Estimated by a model fitted to DFT

Rb2CaH4(001) (I4/mmm) grown on ZrSe2(0001) (P-3m1) was studied in ML-estimated r2SCAN+rVV10, where its work of separation W_sep equals 0.23 J m-2.
Within ML-estimated r2SCAN+rVV10, Pd3S(001) (Cmcm) grown on ZrSi2(010) (Cmcm) is found to have a work of separation W_sep of 3.75 J m-2.
P63/mmc C(0001) on P63/mcm Ti5Si3(0001) was studied in ML-estimated r2SCAN+rVV10, where its work of separation W_sep equals 1.51 J m-2.
W(100) (Im-3m) grown on TaSi2(10-10) (P6422) was studied in ML-estimated r2SCAN+rVV10, where its work of separation W_sep equals 5.28 J m-2.
Within ML-estimated r2SCAN+rVV10, Cmcm TaB(111) on Pm-3m MgPd(110) is found to have a work of separation W_sep of 3.14 J m-2.
Within ML-estimated r2SCAN+rVV10, Th2N2Te(101) (I4/mmm) grown on La2O3(0001) (P-3m1) is found to have a work of separation W_sep of 0.94 J m-2.
TaNi2(112) (I4/mmm) grown on AgAlTe2(110) (I-42d) was studied in ML-estimated r2SCAN+rVV10 (remark: this method failed a lab check: work of separation), where its work of separation W_sep equals 2.3 J m-2.
R-3m Y2C(0001) on P4/mmm TiAl(001) was studied in ML-estimated r2SCAN+rVV10, where its work of separation W_sep equals 2.72 J m-2.
P63/mmc Tm(10-10) on P-6m2 WN(0001) was studied in ML-estimated r2SCAN+rVV10, where its work of separation W_sep equals 5.28 J m-2.
Within ML-estimated r2SCAN+rVV10, Fm-3m YH2(111) on R-3 Y6WO12(11-20) (remark: this method failed a lab check: work of separation) is found to have a work of separation W_sep of 0.83 J m-2.
TiSi2(001) (Cmcm) grown on Pd7Se4(010) (P21212) was studied in ML-estimated r2SCAN+rVV10, where its work of separation W_sep equals 3 J m-2.
Within ML-estimated r2SCAN+rVV10, Pt6Si5(001) (P21/m) grown on Pd2B(010) (Pnnm) is found to have a work of separation W_sep of 2.83 J m-2.